Neural-network predictions:

crystal  symmetry  case  functional  remark  result
orthorhombic CsS(101) on L12-ordered CuAu3(100)  -  -  ML-r2SCAN+rVV10  this method failed a lab check  ideal work of separation 0.77 J m-2
non-crystalline SiAlON (22.2 at.% Si, 16.8 at.% Al, 43.9 at.% O and 17.1 at.% N)  -  -  an ML model of a learned potential  -  density ρ 2.71 g/cm3
AgZnInO3  #29  -  ML-r2SCAN+rVV10  -  formation energy from the elements -1.33 eV atom⁻¹
Mg7ZnTe8  #216  interstitial tellurium (Te_i) diffusion, path: the easiest  ML-HSE06 on a learned potential's paths  -  activation energy for migration 0.36 eV
P63/mmc Na3Sb(0001) on Pnma GaO2H(100)  -  -  ML-r2SCAN+rVV10 with HSE06 band edges  -  valence band lineup (Na3Sb measured from GaO2H) 5.00 eV
ZnIn2GeP4  #121  -  ML-r2SCAN meta-GGA  -  isotopically pure average lattice thermal conductivity at 300 K (r2SCAN, BTE) 34 W/(m·K)
silver(100) contact to 1L-GaS  -  -  ML-r2SCAN+rVV10  -  unrelaxed W_sep 0.47 J m-2
LiCaLaS3  #12  -  ML-r2SCAN meta-GGA  -  formation energy from the elements -2.21 eV atom⁻¹
orthorhombic Ge2ON2(110) contacted by hexagonal YCu5(0001)  -  -  ML-r2SCAN+rVV10 with HSE06 band edges  this method failed a lab check  electron Schottky barrier 1.24 eV
Sr2CuO4  #14  -  ML-r2SCAN meta-GGA  -  predicted electronic band gap 0.66 eV
Pd3CuAu  #15  -  ML-r2SCAN meta-GGA  -  bulk modulus B_0 172 GPa
diplatinum silicide/zinc selenide (110) contact  -  -  ML-r2SCAN meta-GGA  -  interfacial energy 1.25 J m-2
CaHgTi2O6 (120)  #31  from the bulk band edges  ML-HSE06 hybrid DFT  -  E_vac − E_VBM 7.30 eV
ScInSn  #14  -  ML-r2SCAN meta-GGA  -  shear modulus μ 30.4 GPa
PbS2 bilayer  -  -  ML-r2SCAN+rVV10  this method failed a lab check  W_sep 0.324 J m-2
Ni(OCN)2  #12  -  ML-r2SCAN+rVV10  without LO-TO splitting  highest optical phonon frequency at Γ 2056 1/cm
Sr2Ag5Zn5 (122)  #47  -  ML-r2SCAN meta-GGA  -  γ_surf 0.86 J m-2
hexagonal magnesium(0001) on cubic aluminum phosphide (110)  -  -  ML-r2SCAN+rVV10  this method failed a lab check  ideal work of separation 1.02 J m-2
FeSiGa2  #122  -  ML-HSE06+D3  -  predicted electronic band gap 0.23 eV
Ag2CdGeTe2Se2  #5  neutral point defect V_Te, Te-rich regime  ML-r2SCAN meta-GGA  -  formation energy 1.50 eV
C4H6F2O6  #1  -  ML-HSE06 hybrid DFT  -  predicted electronic band gap 7.37 eV
ZnIn7Hg7As7Se8  #19  -  ML-r2SCAN meta-GGA  -  shear modulus μ 19.2 GPa
amorphous Ti0.8Sn0.2O2 on indium phosphide  -  -  ML-r2SCAN with hybrid band edges  a learned potential made the glass; this method failed a lab check  conduction band lineup (Ti0.8Sn0.2O2 measured from InP) 1.21 eV
H10C13BrNO2  P-3  -  ML-r2SCAN+rVV10  -  shear modulus μ 6.0 GPa